# Properties predicted by machine learning for possibly hypothetical materials (not first-principles results)

We ran ML-r²SCAN+rVV10 on CaAl2O4 in Pc and found that its incompressibility is 87 GPa. When V3InB in #63 is calculated with ML-DFT-r2SCAN, the incompressibility is 136 GPa. When ScHgTe3 in #148 is calculated with ML-DFT-r2SCAN, the incompressibility is 31.0 GPa. We ran ML-DFT-r2SCAN on PaCuGe in #194 and found that its incompressibility is 128 GPa. We ran ML-DFT-r2SCAN on Na5HfNiRu5S16 in #99 and found that its incompressibility is 48.9 GPa. We ran ML-r²SCAN+U on Sr3Hf2VO9 in C2/m and found that its incompressibility is 173 GPa. When Zr6RhZn5 in #71 is calculated with ML-DFT-r2SCAN, the incompressibility is 121 GPa. We ran ML-DFT-r2SCAN on BaCa2MnPHBr4 in #166 and found that its incompressibility is 21.7 GPa.